Estimated by a model fitted to DFT

Task: estimate the surrogate r2SCAN+rVV10 result for the HfN(100)/TaTe2(20-1) interface.
Answer: separation work 1.51 J/m2

Task: estimate the surrogate r2SCAN+rVV10 result for P63/mmc La(0001) on R-3m NaTmS2(0001) (remark: this method failed a lab check: work of separation).
Answer: separation work 1.29 J/m2

Task: estimate the surrogate r2SCAN+rVV10 result for Pnma GdAlO3(100) on F-43m SiC(110).
Answer: separation work 3.13 J/m2

Q: What does surrogate r2SCAN+rVV10 give for the Pt(100)/Ba2PbO4(110) interface (remark: this method failed a lab check: work of separation)?
A: The separation work is 1.76 J/m2.

Task: estimate the surrogate r2SCAN+rVV10 result for the β-Co(111)/TiPtGe(110) interface (remark: this method failed a lab check: work of separation).
Answer: separation work 4.02 J/m2

Task: estimate the surrogate r2SCAN+rVV10 result for Fd-3m LuRh2(111) on P6/mmm ZrB2(0001).
Answer: separation work 5.78 J/m2

Task: estimate the surrogate r2SCAN+rVV10 result for P63/mmc La(0001) on P-3m1 SrMg2N2(0001) (remark: this method failed a lab check: work of separation).
Answer: separation work 1.29 J/m2

Task: estimate the surrogate r2SCAN+rVV10 result for the Nb(110)/BiFeO3(11-20) interface (remark: this method failed a lab check: work of separation).
Answer: separation work 3.9 J/m2

Q: What does surrogate r2SCAN+rVV10 give for the Cu3VSe4(100)/WO3(001) interface?
A: The separation work is 0.44 J/m2.

Q: What does surrogate r2SCAN+rVV10 give for the CdP2(010)/AlGaN2(010) [wurtzite (10-10)] interface?
A: The separation work is 1.07 J/m2.

Task: estimate the surrogate r2SCAN+rVV10 result for the AgI(110)/BaAl2O4(0001) interface.
Answer: separation work 0.52 J/m2

Task: estimate the surrogate r2SCAN+rVV10 result for the CoSn(10-10)/RbTmO2(10-11) interface (remark: this method failed a lab check: work of separation).
Answer: separation work 0.83 J/m2